Rough figures, taken from calculations and perturbed at random

Within approximate HSE06, interstitial H beside F replacing an O atom in HfO2 (Pca21) is found to have an association energy for F_O(+1) + H_i(+1) → F_O–H_i(+2) of -0.26 eV.

N on C's site next to a vacancy of C in 4H-SiC was studied in approximate HSE06, where its energy gain upon N_C(+1) + v_C(0) → N_C–v_C(+1) equals -0.13 eV.

Within approximate HSE06, the Sn_Si-Cu_i pair in alpha-quartz SiO2 (P3221) is found to have a complex binding energy for total charge +2 of 0.49 eV.

Within approximate HSE06, substitutional Sn on the Si site in the first coordination shell of interstitial N in silicon is found to have a binding energy (positive if they attract) (between neutral defects) of -0.16 eV.